# Surrogate-model predictions for materials that may not exist

Fe2Li4Te3O (No. 114)
functional: ML-r²SCAN+rVV10
E_f: -0.95 eV per atom

Ni(111)/HfS2 monolayer contact
functional: ML-r²SCAN+rVV10 with HSE06 band edges
remark: this method failed a lab check
barrier height ΦBn: 0.36 eV

Y3BiO6 (Cmc21), (010) surface
functional: ML-DFT (r2SCAN)
γ_surf: 0.91 J m-2

non-crystalline Sn0.64Zn0.28Al0.08O1.68
functional: ML-DFT (r2SCAN)
remark: a learned potential made the glass
static relative permittivity εr: 14.2

InSb/MgS1−xSex (x = 0.8125) interface on a (001) ZnTe substrate
functional: ML-HSE06 + spin-orbit coupling
remark: this method failed a lab check
hole barrier from InSb into MgS0.1875Se0.8125: 2.54 eV

BeLi2Cl4 (No. 121)
functional: ML-DFT (r2SCAN)
shear modulus of elasticity: 7.3 GPa

GaNiSm3Te7 (No. 173), T/K = 300
functional: ML-DFT (r2SCAN)
isotopically pure κph: 0.81 W/(m·K)

CaMg4Zn2 (I4/mmm)
functional: ML-DFT (r2SCAN)
shear modulus of elasticity: 23.4 GPa